ML estimates for known or invented materials

formula; space group; theory; lowest plasma frequency [eV]
trigonal La2Cu3PtSi4; P3m1, trigonal; ML-r²SCAN; 3.24
orthorhombic ZnRu5; Amm2, orthorhombic; ML-r²SCAN; 3.33
monoclinic Ta6W3Ir; P2_1/m, monoclinic; ML-r²SCAN; 3.86
orthorhombic Co4Cd; Cmmm, orthorhombic; ML-r²SCAN; 5.22
monoclinic Hf2VMoSi2C; Cm, monoclinic; ML-r²SCAN; 2.34
In3Sn4P; Pmn21; ML-r²SCAN; 2.05
hexagonal Zr3Nb2Ir3; P6_3/mcm, hexagonal; ML-r²SCAN; 2.53
trigonal Np3Te6Se2S; P-3m1, trigonal; ML-r2SCAN+rVV10; 0.35